# Machine-learning estimates

crystal	space group	system	method	remark	result
stack of two TaFe2Te3 monolayers	-	-	ML-r2SCAN+rVV10	this method failed a lab check	work of adhesion (Wad) 0.340 J m⁻²
Na2HP3O9	P-1	-	ML-GW (G₀W₀@r2SCAN)	-	predicted band gap 9.48 eV
Ti3Ga4Si9N8	R3m	-	ML-r²SCAN	-	bulk modulus B0 156 GPa
MnPt/amorphous SiO2 stack	-	-	ML-r²SCAN	a learned potential made the glass	unrelaxed work of adhesion 0.81 J m⁻²
ErP21S7	Amm2	at 300 K	ML-r2SCAN+rVV10	-	lattice thermal conductivity κ_pure of isotopically pure material 2.02 W m⁻¹ K⁻¹
amorphous SiO2/HfO2 with an oxide layer of 50% B and 50% Bi	-	-	ML-r²SCAN	a learned potential made the glass; this method failed a lab check; the HfO2 is largely crystalline	ΔVth -0.603 V
La0.5Y0.5Al0.25Sc0.75O3/Sr0.5Pb0.5SnO3, strained to PbTiO3 (001)	-	-	an ML model of a dielectric-dependent hybrid with spin–orbit coupling	this method failed a lab check	conduction band offset (Sr0.5Pb0.5SnO3 relative to La0.5Y0.5Al0.25Sc0.75O3) -2.59 eV
monolayer MoSe2/Td-MoTe2 interface	-	-	ML-r2SCAN+rVV10 with HSE06 band edges	this method failed a lab check	electron barrier height 0.94 eV
TiSc2SeS6	R3	T/K = 300	ML-r²SCAN	-	lattice thermal conductivity κ_pure of isotopically pure material 2.88 W m⁻¹ K⁻¹
η′-Cu6Sn5(001)/cubic TaN(100) stack, coincidence cell 2	-	-	ML-r2SCAN+rVV10	this method failed a lab check	ideal work of separation (W_sep) 1.58 J m⁻²
non-crystalline Si0.78Y0.22O1.569N0.214	-	-	ML-r²SCAN	a learned potential made the glass	formation energy per atom (ΔEf) -2.83 eV/atom
Pr2Ni3Ge5 (141)	Ibam	-	ML-RPBE	-	RPBE ΔE_ads(*N) 0.29 eV